Estimates for ideal, clean interfaces

fcc Au (111)/cubic SrTl (110) by ML-predicted r2SCAN+rVV10 -> work of separation 2 J/m²
cubic AuZn (111)/cubic C (111) by ML-predicted r2SCAN+rVV10 (remark: this method failed a lab check: work of separation) -> work of separation 2.5 J/m²